Surrogate-model predictions

Q: What does surrogate HSE06 give for vacancy-mediated In_C (V_C partner) carrying total charge +1 in 3C-SiC?
A: The migration energy is 5.86 eV.

Task: estimate the estimated HSE06 result for the +3 state of the interstitial Pt atom in ZnO (wurtzite).
Answer: migration enthalpy 1.14 eV